Formula	Space group	Functional	Result
orthorhombic C₇H₁₄INaO₆	C222₁	ML-DFT-r2SCAN	electronic part of the relative permittivity at the r²SCAN level 2.45
Yb(IO3)3	P21/c	ML-DFT-HSE06	high-frequency dielectric constant ε∞ 3.53
monoclinic yttrium aluminum iridium oxide YAlIrO₆	Pc	ML-DFT-r2SCAN	high-frequency dielectric constant ε∞ 7.95
orthorhombic NaB₃H₈	Pmmn	ML-DFT-HSE06	high-frequency dielectric constant ε∞ 2.54
monoclinic Y₂SeS₂	P2₁/m	ML-r2SCAN and r2SCAN+rVV10	high-frequency dielectric constant ε∞ 6.18
monoclinic lanthanum zirconium oxide La₂ZrO₅	P2₁/m	ML-DFT-HSE06	high-frequency dielectric constant ε∞ 3.92
Mn2HfTiN4	Pc	ML-DFT-r2SCAN	electronic part of the relative permittivity at the r²SCAN level 9.5
orthorhombic tungsten molybdenum telluride W₂MoTe₆	Cmcm	ML-DFT-HSE06	high-frequency dielectric constant ε∞ 13.6